Estimated by a model fitted to DFT

film of monoclinic Co₂Al₉ (001) on tetragonal PdHg (111) by estimated r2SCAN+rVV10 -> ideal work of separation 3.19 J/m^2
film of monoclinic CuAl (101̄) on C54 RuAl₂ (101) by estimated r2SCAN+rVV10 (remark: this method failed a lab check: work of separation) -> ideal work of separation 2.91 J/m^2
film of tetragonal yttrium tetraboride (001) on B2 LiTl (100) by estimated r2SCAN+rVV10 -> ideal work of separation 3.33 J/m^2
film of trigonal IrGe₄ (101̄1) on hexagonal zirconium (101̄1) by estimated r2SCAN+rVV10 -> ideal work of separation 3.68 J/m^2
film of cubic HoTl (110) on rhombohedral lanthanum aluminate (101̄4) by estimated r2SCAN+rVV10 (remark: this method failed a lab check: work of separation) -> ideal work of separation 2.08 J/m^2
film of orthorhombic scandium monogermanide (010) on hexagonal Zr₅Si₃ (101̄0) by estimated r2SCAN+rVV10 -> ideal work of separation 2.68 J/m^2
film of orthorhombic hafnium pentatelluride (010) on tetragonal potassium tetrachloropalladate(II) (100) by estimated r2SCAN+rVV10 (remark: this method failed a lab check: work of separation) -> ideal work of separation 0.16 J/m^2
film of tetragonal dimolybdenum boride (001) on MgCu2-type YNi₂ (100) by estimated r2SCAN+rVV10 -> ideal work of separation 4.3 J/m^2
film of cubic MgAu (111) on Co2Si-type dinickel germanide (100) by estimated r2SCAN+rVV10 -> ideal work of separation 2.38 J/m^2
film of hexagonal Ti₂AlC (0001) on cubic zirconium dodecaboride (110) by estimated r2SCAN+rVV10 -> ideal work of separation 5.56 J/m^2
film of tetragonal copper dialuminide (101) on hexagonal niobium nitride (101̄2) by estimated r2SCAN+rVV10 -> ideal work of separation 3.29 J/m^2
film of tetragonal copper(I) sulfide (100) on cubic germanium (110) by estimated r2SCAN+rVV10 -> ideal work of separation 0.91 J/m^2